Values estimated by a neural network (not calculations):

| Crystal | Space group | Functional | Reflectivity at 650 nm [%] |
|---|---|---|---|
| rhombohedral Au<sub>2</sub>Pd<sub>4</sub>TiTa | R3m, no. 160 | ML-r2SCAN | 52.8 |